Estimates, from a fitted model

Moreover, Mo2Nb3C2N3 has an ML-estimated Young's modulus E of 480 GPa.
Moreover, Nb0.7Ta0.3N0.98 has an ML-estimated thermal expansion coefficient α of 5.3 10⁻⁶/K.